Estimates from a network trained on simulations for known or invented materials (not simulated directly).

N2O5Zr4 (I4cm) by ML-DFT-r2SCAN => distance to the next conduction band 0.2 eV
Cr4Cu3O12Sr (Im-3) by ML-r²SCAN+U => bulk over shear modulus 1.8
CuGa3P2Te2 (P-4m2) by ML-r²SCAN+rVV10 => vibrational free energy (200 K) 11 meV/atom
YZr3 (P63/mmc) by ML-DFT-r2SCAN => lowest plasmon 9 eV